Estimates, from a fitted model

Update: CsK2Ge ML-estimated ionization energy IE is 1.02 eV.